# Machine-learning estimates for materials that may not exist (not simulated directly)

When orthorhombic SrPd2Ga (space group Pnma, No. 62) is calculated with ML-r²SCAN, the C33 is 109 GPa.
When Ge7H9NO2 (space group P-1) is calculated with ML-r²SCAN+rVV10, the C33 is 29 GPa.
We ran ML-r²SCAN on tetragonal ErRh2Th2 (space group I4/mmm, No. 139) and found that its C33 is 125 GPa.
When orthorhombic Sc4MgCu3 (space group Pmmm, No. 47) is calculated with ML-r²SCAN, the C33 is 118 GPa.
We ran ML-r²SCAN+U on trigonal Sr3Mn2ScO9 (space group P-3m1, No. 164) and found that its C33 is 309 GPa.
We ran ML-r²SCAN on Y2MnB6 (space group Cmcm) and found that its C33 is 375 GPa.
When Li2PdSn2 (space group I41/amd) is calculated with ML-r²SCAN, the C33 is 95 GPa.
We ran ML-r²SCAN on orthorhombic BaGa2Se3S (space group Cmm2, No. 35) and found that its C33 is 64 GPa.
When tetragonal AgBaVO4 (space group I-4, No. 82) is calculated with ML-r²SCAN, the C33 is 77 GPa.
When Li6SnGe2Se6S3 (space group Imm2) is calculated with ML-r²SCAN+rVV10 and r²SCAN, the C33 is 50 GPa.
We ran ML-r²SCAN on BaAgSF (space group P4/nmm) and found that its C33 is 78 GPa.
We ran ML-r²SCAN on rhombohedral RbHfAsS (space group R3, No. 146) and found that its C33 is 82 GPa.